Ta5Co4Ir [#123] by ML-r²SCAN -> interband ε2 at 1.5 eV 20.9
CuMn2S4 [#216] by ML-r²SCAN -> Pugh ratio (K/G) 2.68
C7H10F6O3 [#4] by ML-r2SCAN with spin–orbit coupling -> VB spin-splitting coefficient α 0.0427 eV Å
AgMg2LaTe4 [#121] by ML-r2SCAN+rVV10 and r2SCAN -> electron–LO-phonon coupling constant αe 1.00
SrTaGaO5 [#43] by ML-r²SCAN -> combined IR intensity of all vibrational modes 8576 km/mol
Zr9Te5P2S2 [#12] by ML-r²SCAN -> optical dielectric constant (imaginary part, 633 nm) 18.1
CsMgMoF6 [#74] by ML-r2SCAN+U -> ΔE to next CB (same spin) 0.37 eV
CdAs4 [#123] by ML-r2SCAN+rVV10 -> ρλ 41.1 ×10⁻¹⁶ Ω m²